# Neural-network predictions (not calculations)

ML-r2SCAN meta-GGA run on GdYRu4 (R3m) finished: free-carrier plasma frequency = 3.71 eV
ML-r2SCAN meta-GGA run on RbAlBr2F14 (P2/m) finished: formation energy = -1.89 eV/atom
ML-G0W0 with spin-orbit coupling run on Be2PtBr6 (P21/c) finished: predicted bandgap = 3.99 eV
ML-HSE06 + SOC run on AlGaSb (62.5% Al)/GaSb heterojunction (substrate: AlAs0.125Sb0.875(001)) (remark: this method failed a lab check) finished: ΔE_c (GaSb relative to Al0.625Ga0.375Sb) = -0.43 eV
ML-r2SCAN meta-GGA run on Ag4Rh3Ga (P4/nmm) finished: predicted bandgap = 0.00 eV
ML-r2SCAN with HSE06's shift run on amorphous Al28.7Hf14.2O28.6N28.6 (remark: a learned potential made the glass; this method failed a lab check) finished: predicted optical band gap (Tauc) = 3.88 eV
ML-r2SCAN with HSE06 band edges run on ordered MgSe0.5S0.5 (P-4m2), Cr-for-Mg substitution (Cr(Mg)) (remark: further charges may be stable) finished: charge-state transition level (1+/0) referenced to the VBM = 1.40 eV
an ML model of a dielectric-dependent hybrid + SOC run on K0.5Ag0.5TaO3/SrHf0.5Sn0.5O3 heterojunction (substrate: KTaO3(001)) (remark: this method failed a lab check) finished: ΔE_c (SrHf0.5Sn0.5O3 relative to K0.5Ag0.5TaO3) = 2.61 eV
ML-HSE06 hybrid DFT run on CdSiAsP (Cc), Cd antisite on the As site (Cd(As)) (remark: further charges may be stable) finished: charge-state transition level (0/1-) referenced to the VBM = 1.19 eV
ML-r2SCAN+rVV10 run on Ni(001) on NaCl(110) (rock salt structure) (remark: this method failed a lab check) finished: work of separation W_sep = 0.74 J/m²
ML-r2SCAN meta-GGA run on MoSi2N4 (P63/mmc) finished: direction-averaged coefficient of linear thermal expansion (CLTE) at 300 K = 4.8 10⁻⁶/K
ML-r2SCAN meta-GGA run on Ni4SB7 (P-6m2), (11-28) surface finished: work function φ = 5.05 eV
ML-HSE06 hybrid DFT run on KTh2(PO4)3 (C2/c) finished: predicted bandgap = 7.02 eV
ML-r2SCAN meta-GGA run on La2Rh3ZnSi4 (P-4m2) finished: formation energy = -0.92 eV/atom
ML-r2SCAN+rVV10 run on Y6TeAsPSe3 (C2) finished: free-carrier plasma frequency = 3.67 eV
ML-r2SCAN meta-GGA run on Zr4GeAs7 (Pm) finished: formation energy = -0.92 eV/atom
ML-r2SCAN+rVV10 run on Im-3m Na(110) on F-43m InSb(110) (remark: this method failed a lab check) finished: work of separation W_sep = 0.92 J/m²
ML-r2SCAN meta-GGA run on ordered Sr0.5Ca0.5B2C2 (I4/mcm) finished: shear modulus G = 95 GPa
ML-r2SCAN meta-GGA run on amorphous Hf-Sr-Y-Al-O (cation ratio Hf:Sr:Y:Al = 47:35:11:7) (remark: a learned potential made the glass) finished: zero-frequency dielectric constant = 15.4
ML-r2SCAN meta-GGA run on Ag5Ir6Ge (Immm) finished: formation energy = 0.19 eV/atom
ML-r2SCAN meta-GGA run on Mg3B2N4 (I213) finished: formation energy = -1.00 eV/atom
ML-r2SCAN meta-GGA run on Sr2ZnHfSe5 (Cmc21) finished: incompressibility = 42.7 GPa
ML-r2SCAN meta-GGA run on Th5Ru19P12 (P-62m) finished: predicted bandgap = 0.00 eV
ML-r2SCAN meta-GGA run on NiP3 on Si(111) finished: interface energy per unit area = 0.57 J/m²
ML-r2SCAN meta-GGA run on MnAlZrO7 (P-3) finished: shear modulus G = 33.6 GPa
ML-r2SCAN meta-GGA run on Nb3MnMg3Ge2 (P-62m) finished: incompressibility = 112 GPa
ML-r2SCAN with HSE06's shift run on amorphous Al21.2Ta16.9Y1.2O30.3N30.3 (remark: a learned potential made the glass; this method failed a lab check) finished: predicted optical band gap (Tauc) = 3.51 eV
ML-HSE06 hybrid DFT run on BaCdGa4O8 (Imm2), (110) surface, from the bulk band edges finished: IP = 7.68 eV
ML-r2SCAN+rVV10 with HSE06 band edges run on CoSi2(111)/single-layer WSi2N4 (remark: this method failed a lab check) finished: Schottky barrier Φ_n = 1.93 eV
ML-HSE06 hybrid DFT run on Mg2SnO4 (R-3) finished: predicted bandgap = 4.20 eV
ML-r2SCAN+rVV10 run on CH (C2/m), (201) surface finished: γ_surf = 0.13 J/m²
ML-r2SCAN+rVV10 run on Pt(111)/single-layer WSi2N4 finished: unrelaxed W_sep = 0.56 J/m²